crystal & space group & case & functional & remark & result \\
\hline
hexagonal GaN (11-20)/orthorhombic Bi2SiO5 (100) & - & - & ML-r2SCAN+rVV10 with HSE06 band edges & - & barrier height for electrons going from Bi2SiO5 to GaN 0.24 eV \\
tetragonal cesium sodium magnesium phosphide (CsNaMg2P2) & P4mm & - & ML-r2SCAN+rVV10 shifted to the HSE06 gap & - & coefficient of direct absorption for 589 nm light 0.8 per μm \\
trigonal PdTe2 (0001) on top of orthorhombic BiNbO4 (110) & - & - & ML-r2SCAN+rVV10 with HSE06 band edges & this method failed a lab check & barrier height ΦBp 2.72 eV \\
monoclinic actinium gallium nitride (AcGa7N8) & Cm & Ge incorporated on the Ga sublattice (Ge_Ga) & ML-DD-RSH-CAM & further charges may be stable & trap depth Ec − Et (0/+) 0.05 eV \\
IrPt3Al4 & P4/mmm & - & ML-r2SCAN meta-GGA & - & elastic tensor component C66 79.5 GPa \\
tetragonal CePS & P4/nmm & - & ML-r2SCAN meta-GGA & - & lowest bare plasma energy over all polarisations 0.38 eV \\
Rb3PbMg2F9 & P-3m1 & - & ML-r2SCAN+U shifted to the HSE06 gap & - & optical anisotropy Δn in the long-wavelength limit 0.0030 \\
orthorhombic lanthanum rhodium antimonide (La5RhSb2) & Pnma & - & ML-r2SCAN meta-GGA & - & cohesive energy Ec 4.89 eV/atom \\
tetragonal Nb5CoIr4 intermetallic & P4/mmm & - & ML-r2SCAN meta-GGA & - & Fermi velocity vF (rms) 5.09 ×10⁵ m/s \\
monoclinic lithium lead cerium selenide (Li2PbCeSe4) & P2/m & - & ML-r2SCAN shifted to the HSE06 gap & - & birefringence at a wavelength of 589 nm 0.44 \\
monoclinic Tl4Ni7As6O24 & Cm & - & ML-r2SCAN+U & - & speed of longitudinal sound waves 4.72 km s⁻¹ \\
rhombohedral Pt2Te3 (0001) deposited on orthorhombic Hf3AlN (001) & - & - & ML-r2SCAN+rVV10 & - & Φ(Pt2Te3) − Φ(Hf3AlN) 0.77 eV \\
tetragonal NbRh intermetallic & P4/nmm & - & ML-r2SCAN meta-GGA & - & atomic volume 15.8 Å3/atom \\
orthorhombic lanthanum rhodium silicide (La2Rh2Si) & Immm & - & ML-r2SCAN meta-GGA & - & Young's modulus of elasticity 56 GPa \\
NiPt8 & I4/mmm & - & ML-r2SCAN meta-GGA & - & maximum spin moment within an atomic sphere 1.16 μ_B \\
MnIn(SiO3)2 & P-1 & - & ML-r2SCAN+U & - & isochoric specific heat capacity (298 K) 0.543 J/g·K \\